Compound & Space group & Case & Theory & Remark & Result \\
\hline
Mg3WN4 & I-42m & - & ML-r²SCAN+rVV10 & - & estimated bandgap energy 3.63 eV \\
tetragonal Tl3ZnCl5 & I4/mcm & - & ML-HSE06 & - & estimated bandgap energy 4.15 eV \\
SrTiO3/AgTaO3 heterojunction on a (001) SrTiO3 substrate & - & - & an ML model of a dielectric-dependent hybrid + SOC & this method failed a lab check & valence band offset (SrTiO3 relative to AgTaO3) -0.30 eV \\
triclinic NaLaNb2MoS6 & P1 & - & ML-r²SCAN+rVV10, quasi-harmonic to first order & - & mean linear thermal expansion coefficient at 300 K from r2SCAN 8.9 ×10⁻⁶ K⁻¹ \\
tetragonal Cu3Zn2Ga3S8 & P-4 & - & ML-r2SCAN & - & formation energy -0.76 eV atom⁻¹ \\
Ag2Ti2P2S11 & P21/c & at 300 K & ML-r²SCAN+rVV10 & - & isotope-pure lattice thermal conductivity (LTC) 0.74 W/mK \\
monoclinic Y2Pa2BiS9 & Pc & neutral sulfur vacancy (V_S), under sulfur-rich conditions & ML-r²SCAN+rVV10 & - & formation enthalpy 2.09 eV \\
β-W & - & isolated Be solute atom & ML-r2SCAN & - & impurity solution energy relative to its pure element 0.45 eV \\
(131)-oriented orthorhombic Hf4PtNi2 surface & Cmmm & - & ML-r2SCAN & - & surface energy 2.05 J/m² \\
amorphous Si96Ti4 oxide & - & - & ML-r2SCAN & a learned potential made the glass & formation energy per atom -2.92 eV atom⁻¹ \\
β-Al0.5In0.25Ga1.25O3/β-AlInxGa1−xO3 (x = 0.5) heterojunction on a (001) β-Ga2O3 substrate & - & - & an ML model of a dielectric-dependent hybrid + SOC & this method failed a lab check & valence band offset (β-Al0.5In0.25Ga1.25O3 relative to β-AlIn0.5Ga0.5O3) 0.03 eV \\
hexagonal ordered Zr0.25Ti0.75B2 & P6/mmm & - & ML-r2SCAN & - & shear modulus μ 249 GPa \\